Estimated by a model fitted to DFT

[estimated HSE06 hybrid DFT] alpha-Al₂O₃ (R3̄c, #167), Sb–N defect pair (Sb_Al–N_O) (remark: shallow levels aren't counted): (3+/2+) thermodynamic transition level below the conduction band edge = 7.64 eV
[ML-estimated HSE06 hybrid DFT] beta-Ga2O3 (C2/m), Nb on Ga's site next to Y on Ga's site: complex binding energy (> 0 is attractive) for neutral defects = 0.12 eV
[ML-estimated HSE06 hybrid DFT] hexagonal GaN, Zr–Zr defect pair (Zr_Ga–Zr_Ga): complex binding energy (> 0 is attractive) for p-type limit, E_F = E_v = -0.39 eV
[ML-estimated HSE06 hybrid DFT] ordered Hf₀.₅Zr₀.₅O₂ (Pc, #7), Ta–Ag defect pair (Ta_Hf–Ag_Zr), an ordered alloy (remark: shallow levels aren't counted): (0/-) thermodynamic transition level above the valence band edge = 1.41 eV
[estimated HSE06 hybrid DFT] HfO2 (Pca21), C on O's site next to interstitial vanadium (V, which isn't a vacancy): complex binding energy (> 0 is attractive) for C_O (q = -2) + vanadiumᵢ (q = 0) -> (C_O-vanadiumᵢ) (q = -2) = 0.74 eV
[surrogate r2SCAN meta-GGA] diamond-cubic Si (Fd3̄m, #227), diffusion of interstitial Sn, charge state -1: migration barrier = 0.79 eV
[estimated r2SCAN meta-GGA] tetragonal ZrO₂ (P4₂/nmc, #137), V_Zr-mediated In_Zr diffusion, charge state -5: migration barrier = 2.7 eV
[ML-estimated HSE06 hybrid DFT] beta-Si₃N₄, Nb–C defect pair (Nb_Si–C_Si) (remark: shallow levels aren't counted): (2-/3-) thermodynamic transition level above the valence band edge = 4.84 eV
[ML-HSE06 hybrid DFT] 4H-SiC, Li–P defect pair (Liᵢ–P_C): complex binding energy (> 0 is attractive) for neutral defects = 0.97 eV
[estimated r2SCAN meta-GGA] bixbyite In₂O₃ (Ia3̄, #206), diffusion of interstitial Re, charge state +3: migration barrier = 2.05 eV
[ML-estimated HSE06 hybrid DFT] wurtzite AlN, Na–N defect pair (Naᵢ–Nᵢ): complex binding energy (> 0 is attractive) for E_F = E_v + E_g/2 = 1.24 eV
[ML-predicted HSE06 hybrid DFT] α-quartz SiO₂ (P3₂21, #154), P–C defect pair (P_O–C_Si) (remark: shallow levels aren't counted): (3+/2+) thermodynamic transition level above the valence band edge = 0.74 eV